Estimated by a model fitted to DFT

zinc blende CSi, scandium–antimony defect pair (ScC–SbSi)
functional: surrogate hybrid DFT (HSE06)
E_b (isolated defects minus complex) for (Sb_Si-Sc_C) (q = +2) from Sb_Si (q = +1) + Sc_C (q = +1): 0.16 eV